Surrogate-model predictions for real and hypothetical materials:

Calculations on amorphous Sb16Si5Te71S8 with an ML model of a learned potential yield a specific mass of 5.52 g/cm3.
With an ML model of a learned potential, we obtain for Ge13Sb6Se81 glass a specific mass of 4.21 g/cm3.
Calculations on Ge34Sb21Se26Te19 glass with an ML model of a learned potential yield a specific mass of 5.24 g/cm3.
With an ML model of a learned potential, we obtain for S32Sb21Se47 glass a specific mass of 4.19 g/cm3.
With an ML model of a learned potential, we obtain for Si0.68Ta0.19La0.13OxNy glass (N/(N+O) = 0.22) a specific mass of 4.11 g/cm3.
With an ML model of a learned potential, we obtain for As8Ge37Se55 glass a specific mass of 4.41 g/cm3.
With an ML model of a learned potential, we obtain for Ga12S20Sb12Se56 glass a specific mass of 4.31 g/cm3.
With an ML model of a learned potential, we obtain for Si0.47Y0.41Al0.12OxNy glass (N/(N+O) = 0.27) a specific mass of 3.88 g/cm3.
With an ML model of a learned potential, we obtain for Ge8Sb19Si12Te61 glass a specific mass of 5.23 g/cm3.
Calculations on amorphous 88SiO2·12TiO2 with an ML model of a learned potential yield a specific mass of 2.24 g/cm3.
Calculations on SiO2-La2O3-MgO-Sc2O3 glass (24.4 mol% MgO, 12.8 mol% La2O3 and 3.5 mol% Sc2O3, balance SiO2) with an ML model of a learned potential yield a specific mass of 3.60 g/cm3.
With an ML model of a learned potential, we obtain for amorphous Sb25As29Ge10S18Se18 a specific mass of 4.63 g/cm3.
With an ML model of a learned potential, we obtain for Si0.57Y0.34La0.09OxNy glass (N/(N+O) = 0.22) a specific mass of 3.97 g/cm3.
With an ML model of a learned potential, we obtain for Ga9Ge55Se36 glass a specific mass of 4.77 g/cm3.
Calculations on Ge22Sb6Se23Te49 glass with an ML model of a learned potential yield a specific mass of 5.05 g/cm3.
With an ML model of a learned potential, we obtain for amorphous As60Ta27Y13 oxide a specific mass of 4.82 g/cm3.
Calculations on S69Si5Te26 glass with an ML model of a learned potential yield a specific mass of 3.19 g/cm3.
Calculations on Si0.42Al0.39Ta0.19OxNy glass (N/(N+O) = 0.37) with an ML model of a learned potential yield a specific mass of 4.08 g/cm3.
With an ML model of a learned potential, we obtain for As39Ge19S37Se5 glass a specific mass of 3.55 g/cm3.
Calculations on Si0.4Al0.33Y0.27OxNy glass (N/(N+O) = 0.25) with an ML model of a learned potential yield a specific mass of 3.54 g/cm3.
With an ML model of a learned potential, we obtain for Al2O3-SiO2-TiO2 glass (30.4 mol% SiO2 and 24.6 mol% TiO2, balance Al2O3) a specific mass of 2.93 g/cm3.
With an ML model of a learned potential, we obtain for amorphous Ge15Si7Te69Se9 a specific mass of 5.02 g/cm3.
With an ML model of a learned potential, we obtain for Ge45Se49Te6 glass a specific mass of 4.66 g/cm3.
Calculations on amorphous Si58Ta42 oxynitride with 6% N with an ML model of a learned potential yield a specific mass of 4.27 g/cm3.